Estimates for ideal, clean interfaces

Ba3SnO(100) (Pm-3m)/LaCd(110) (Pm-3m) interface by ML-estimated r2SCAN+rVV10 => ideal work of separation 1.3 J/m2